README: all listed values are machine-learned estimates of what the stated method would give and should not be cited as calculations or measurements. Some random noise has been added.

We consider a layer of Ag(001) on a substrate of rutile-type MgF2(100) with 3.6 atoms/nm² of F sandwiched between them (remark: not checked against measurements), for which the ML-r2SCAN relaxed work of separation (cost per unit area of detaching the film, with the impurity on the more favourable face) is 0.7 J/m².
In the ML-r2SCAN+rVV10 description of a film of In(101) on tetragonal zirconia-type ZrO2(001) with F impurities at 4.8e14 cm⁻² at the interface (remark: this method failed a lab check: a work of adhesion's change between two substrates), the relaxed work of adhesion is 1.4 J/m2.
Our ML-r2SCAN+rVV10 estimate of the work of separation (relaxed, with the impurity staying on whichever surface gives the lower energy) for SrO-ended SrTiO3(001) (cubic perovskite structure) covered first with F impurities at 1.4e15 cm⁻² and then with Ag(111) (remark: this method failed a lab check: a work of adhesion's change between two substrates) is 1.78 J/m2.
For the Re(0001)-on-wurtzite-type ZnO(10-10) interface carrying O at 2/3 monolayer coverage (remark: this method failed a lab check: a work of adhesion's change between two substrates), the relaxed separation energy per unit area at the ML-r2SCAN+rVV10 level of theory is 0.8 J/m2.
For a layer of Cu(111) on a substrate of ZnTiO3(0001) (ilmenite structure) with Zr at 0.23 monolayer coverage sandwiched between them (remark: not checked against measurements), ML-r2SCAN gives the interfacial work of separation as 2.73 J/m2.
We report the ML-r2SCAN+rVV10 relaxed interfacial work of separation for Ir(001)/Ta2O5(110) (B-type pentoxide structure) with O at a dose of 4.1e14 cm^-2 between film and substrate (remark: this method failed a lab check: a work of adhesion's change between two substrates) as about 1.17 J/m².
The predicted relaxed separation energy per unit area for Bi(0001) on MoO2(-101) (tugarinovite structure) with 4.4 atoms of C per square nanometre where the two meet (remark: not checked against measurements), using ML-r2SCAN, is 0.0 J/m2.
What does ML-r2SCAN+rVV10 give for the work of separation after relaxation of monoclinic tungsten trioxide-type WO3(001) coated with Co(0001), with C at 0.24 monolayer coverage at the boundary (remark: this method failed a lab check: a work of adhesion's change between two substrates)? 0.9 J/m2.
For a system consisting of the interface between Ag(111) and YF3(001) (β-YF3 structure) containing a sheet density of 9.2e14 Si atoms per cm² (remark: not checked against measurements), the ML-r2SCAN interfacial work of separation is 0.4 J/m2.
For Nb(110) deposited over H at 3.2 atoms per nm² on La2O3(0001) (A-type sesquioxide structure) (remark: this method failed a lab check: a work of adhesion's change between two substrates), the ML-r2SCAN+rVV10 relaxed work of separation (impurity left on the energetically preferred surface) is 1.6 J/m².
